titanium(IV) oxide (TiO2) [Pbca], cobalt-on-titanium substitution
functional: ML-r²SCAN with HSE06 band edges
remark: further charges may be stable
(+/0) CTL above the VBM: 0.95 eV

junction between InP and AlSb grown on GaSb(001)
functional: ML-HSE06 + spin-orbit coupling
remark: this method failed a lab check
band offset CBM(AlSb) − CBM(InP): 0.98 eV

Ca7Ru13 (11-20) [P-6m2]
functional: ML-DFT (r2SCAN)
surface energy σ: 1.37 J m⁻²

K2SrV4O12 [P4/nbm]
functional: ML-DD-r²SCANH with spin-orbit coupling
estimated energy gap: 6.34 eV

amorphous Si81Sc19 oxynitride with 34% N
functional: an ML model of a learned potential
ρ: 2.78 g/cm^3

C5H14F2N2O3Pt [P-1]
functional: ML-hybrid DFT (HSE06)
estimated energy gap: 4.67 eV

P-6m2 NbN(10-10) on Pnma SrHfO3(101)
functional: ML-r²SCAN+rVV10 with HSE06 band edges
remark: this method failed a lab check
φBn: 3.20 eV

SnMgI4 [I41/a]
functional: ML-r²SCAN+rVV10
bulk elastic modulus: 16.2 GPa

La3Ru [Cmcm], neutral Ru vacancy, Ru-rich
functional: ML-DFT (r2SCAN)
formation enthalpy: 1.15 eV

Na3LiV4O12 [R-3]
functional: ML-DFT (PBEsol)
estimated energy gap: 2.74 eV

orthorhombic MoO3(100)/tetragonal PbClF(001) junction
functional: ML-r²SCAN+rVV10 with HSE06 band edges
band offset VBM(MoO3) − VBM(PbClF): -1.60 eV

CsUO3Br [Cccm], at 300 K
functional: ML-DFT (r2SCAN)
lattice thermal conductivity κ_pure of isotopically pure material: 1.05 W/m-K

ZrO2 with a Tc overlayer
functional: ML-DFT (r2SCAN)
remark: a learned potential made the glass
ideal work of separation with unrelaxed surfaces: 2.80 J m⁻²

Hf2Cu/c-BN(110)
functional: ML-DFT (r2SCAN)
interfacial energy: 2.33 J m⁻²

CaCdTe2 [R3m]
functional: ML-r²SCAN and r²SCAN+rVV10
static εr: 8.7

Mg-terminated KMgF3(001) (cubic perovskite structure)/CuPd(110) interface
functional: ML-r²SCAN+rVV10 with HSE06 band edges
φBn: 4.93 eV

V5Ge (101) [P42/mmc]
functional: ML-DFT (r2SCAN)
workfunction: 4.08 eV

CaAuSi3 (100) [I4mm]
functional: ML-DFT (r2SCAN)
surface energy σ: 0.76 J m⁻²

melt-quenched amorphous Mg0.61Zr0.28Sr0.11O0.93N0.23
functional: ML-r²SCAN+rVV10
remark: a learned potential made the glass
modulus of elasticity in tension: 114 GPa

CdBe2Se3 [Cc]
functional: ML-r²SCAN+rVV10
hole effective mass mh*: 0.68 m_0

Y5Zn5Bi4Te10Rh4 [I4/mmm]
functional: ML-r²SCAN+rVV10
bulk elastic modulus: 67 GPa

F-43m InP(100) on Pnma Sr3SiO(100)
functional: ML-r²SCAN+rVV10
remark: this method failed a lab check
interface separation energy: 1.66 J m⁻²

K4YScI2O12 [Fm-3m]
functional: ML-hybrid DFT (HSE06)
high-frequency dielectric constant: 3.45

PdBi2/1L ZrNCl contact
functional: ML-r²SCAN+rVV10
work of separation without relaxation: 0.29 J m⁻²

Al4Cr4Hg2As2Se11 [R3m]
functional: ML-hybrid DFT (HSE06)
estimated energy gap: 0.96 eV

P63/mmc Cr2AlC(0001) on C2/c ZnSiO3(100)
functional: ML-r²SCAN+rVV10
remark: this method failed a lab check
interface separation energy: 2.05 J m⁻²

IGZO (ZnInGaO4) [Cmcm], tin-on-indium substitution
functional: ML-DD-RSH-CAM
remark: further charges may be stable
(+/0) CTL above the VBM: 4.11 eV

rubidium cadmium trichloride (RbCdCl3) [Pnma], lithium-on-cadmium substitution
functional: ML-r²SCAN+rVV10 with HSE06 band edges
remark: further charges may be stable
(+/0) CTL above the VBM: 0.82 eV

Ga3AlN4 [Cm], Cu on Ga's site
functional: an ML model of the study of a defect (r²SCAN, against HSE06's band edges)
remark: further charges may be stable
defect formation energy for a midgap Fermi level, minimized over the allowed atomic chemical potentials: 3.82 eV

Ni(111)/1L ZrNCl contact
functional: ML-r²SCAN+rVV10
work of separation without relaxation: 0.39 J m⁻²

Mn2OBr2 [Imm2], at 300 K
functional: ML-DFT (r2SCAN)
lattice thermal conductivity κ_pure of isotopically pure material: 2.38 W/m-K

Y7Ni8AlF40 [P2]
functional: ML-r²SCAN+U
hole effective mass mh*: 33 m_0